# Surrogate-model predictions for materials that may not exist (not calculations)

Compound	Symmetry	Method	Remark	Minimum lattice thermal conductivity [W/(m K)]
In4Pd3ScSr2	P-42m	ML-DFT-r2SCAN	probably metallic, and in good metals electrons carry most of the heat	0.43
IrCrP	P-62m	ML-DFT-r2SCAN	probably metallic, and in good metals electrons carry most of the heat	1.1
ZnBe9As6N4	P2/c	ML-DFT-r2SCAN	-	1.5
AlAuHf	P-62m	ML-DFT-r2SCAN	probably metallic, and in good metals electrons carry most of the heat	0.76
BiLa6S5	C2/m	ML-r²SCAN+rVV10	probably metallic, and in good metals electrons carry most of the heat	0.60
RuIr12FeZn2	P4/mmm	ML-DFT-r2SCAN	probably metallic, and in good metals electrons carry most of the heat	1.0
YRu3Be2	P6/mmm	ML-DFT-r2SCAN	probably metallic, and in good metals electrons carry most of the heat	1.1
Cu3Hf2K3O7	R3	ML-r²SCAN+rVV10	-	0.81